Crystal & Symmetry & Theory & Static relative permittivity \\
\hline
Na$_3$Hf$_3$TaTi$_5$Bi$_8$O$_{32}$ & P1 & ML-r²SCANh & 58.2 \\
lanthanum gadolinium oxide La$_3$Gd$_5$O$_{12}$ & P2$_1$2$_1$2 & ML-r²SCAN & 18.4 \\
As$_2$S$_3$ & C2/m & ML-r²SCAN and r²SCAN+rVV10 & 53.0 \\
Li$_3$Y$_3$P$_4$O$_{12}$ & C2/c & ML-r²SCAN & 10.7 \\
Mg$_6$Nb$_4$Mo$_2$N$_4$O$_{15}$ & P6$_3$/mmc & ML-r²SCAN and PBEsol+U & 17.7 \\
lithium tin oxide Li$_2$Sn$_4$O$_9$ & P-3c1 & ML-HSE & 12.1 \\
Sr$_4$LaAsSe$_4$ & P4$_2$/m & ML-r²SCAN and r²SCAN+rVV10 & 14.3 \\
scandium telluride Sc$_2$Te$_3$ & R-3 & ML-r²SCAN and r²SCAN+rVV10 & 22.5 \\
cesium niobium molybdenum oxide CsNbMoO$_6$ & Cc & ML-r²SCAN & 32.8 \\
chalcopyrite BeGeAs$_2$ & - & ML-r²SCAN & 12.2 \\
thallium chromium fluoride TlCrF$_6$ & R-3 & ML-r²SCAN+U and HSE06 & 6.44 \\
barium hafnium zirconium oxide Ba$_3$Hf$_2$ZrO$_9$ & P-3m1 & ML-r²SCAN & 43.4 \\
barium tin oxide Ba$_2$SnO$_5$ & Pnma & ML-r²SCAN and HSE06 & 17.7 \\
magnesium aluminum selenide Mg$_2$Al$_2$Se$_5$ & P4/nmm & ML-r²SCAN and r²SCAN+rVV10 & 10.2 \\
Zn32In3AsS34 & C2/c & ML-r²SCAN+rVV10 & 11.0 \\
sodium gallium tin oxide NaGaSnO$_4$ & I-4 & ML-r²SCAN and r²SCAN+rVV10 & 6.19 \\
Cs$_2$Ba(O$_2$)$_2$ & I-42d & ML-r²SCAN and HSE06 & 11.2 \\
GaP$_3$O$_9$ & P2$_1$/c & ML-r²SCAN & 5.25 \\
Ca6Mg9Mn5Ge10O40 & Pmc21 & ML-r²SCAN+U, with HSE06's ε∞ & 11.4 \\
Rb$_2$Na$_{15}$Li$_3$Pb$_{10}$O$_{30}$ & P2$_1$ & ML-r²SCAN & 13.9 \\
magnesium nickel vanadium oxide Mg$_{30}$NiVO$_{32}$ & P4/mmm & ML-r²SCAN+U and HSE06 & 9.1 \\
Mg15ZnS16 & P4/mmm & ML-r²SCAN & 15.9 \\
TiFeIrAl & F-43m & ML-r²SCAN & 49.5 \\
lanthanum copper sulfide LaCuS$_2$ & P2$_1$/c & ML-r²SCAN & 18.7 \\